## Mg2Ta6Ge5N18 in C2/m
ML-r2SCAN results
shear modulus G: 100 GPa

## MgIn3SeCl10 in Cc
ML-r2SCAN+D4 results
shear modulus G: 6.6 GPa

## (110)-oriented scandium orthoniobate surface in P-421m
ML-r2SCAN results
ionization potential: 7.65 eV

## amorphous SiO2–Y2O3–SrO–Al2O3 (52.3 mol% SiO2, 22.9 mol% Y2O3, 17 mol% SrO, 7.8 mol% Al2O3)
ML-r2SCAN results
remark: a learned potential made the glass
estimated bandgap energy with band tails included: 4.51 eV

## InP/In0.3125Al0.6875As on GaSb(001)
ML-HSE06 + spin-orbit coupling results
remark: this method failed a lab check
conduction band offset ΔEc (positive if lower in InP): 0.41 eV

## Ca3Ni4Cd8 in C2
ML-r2SCAN results
shear modulus G: 24.2 GPa

## amorphous Ta2O5–B2O3–Y2O3 (49 mol% Ta2O5, 40 mol% B2O3, 11 mol% Y2O3)
ML-r2SCAN+rVV10 results
remark: a learned potential made the glass
formation energy: -2.93 eV/atom

## Nd2BeV3Hg3As3O22 in P-31c
ML-HSE06 results
remark: 4f levels left out
estimated electronic band gap: 3.49 eV